Estimates, from a fitted model

# ML-estimated indentation hardness [GPa]; ML-estimated formation enthalpy [eV/at.]
EuAl0.41Ga3.59 3.46, -0.47
Nb0.99Al0.01 0.99, -0.04
HfGe0.04B1.96 20.4, -1.1
Eu3AsP 2.79, -1.4
NaC8 13.8, 0.04
BErNi3 7.1, -0.52
Zr3Ge2 7.7, -0.9
Bi2.17As0.75Pb0.02Te1.01Se1.73S0.32 0.94, -0.26
Cs9Cd4Br17 0.398, -1.7
Zr5SnSb3 5.6, -0.9
ordered YTe2.5S6.5 1.48, -0.55
Pb2Bi2Te2Se3 0.52, -0.35
YbGa2Si2 5.9, -0.40
SrPrRbS3 1.86, -2.2
MgB6 (magnesium hexaboride) 27.5, -0.18
Ir0.09Au0.91 1.65, 0.08